# Output of a DFT surrogate for known or invented materials

| compound | symmetry | functional | remark | result |
|---|---|---|---|---|
| ZnTi2Br6 | C2/m | ML-r2SCAN+U+rVV10 | - | formation energy with spin-orbit coupling -1.27 eV/atom |
| a-Ga0.53Sn0.31Zr0.16O1.74 | - | ML-r2SCAN+rVV10 | a learned potential made the glass | mean coordination of the cations 5.34 |
| Se2Zn | Pnma | ML-r2SCAN | - | elastic constant (C12) 36 GPa |
| BaCaLa2O2F6 | Pmma | ML-r2SCAN shifted to the HSE06 gap | - | refractive index at 589 nm 1.69 |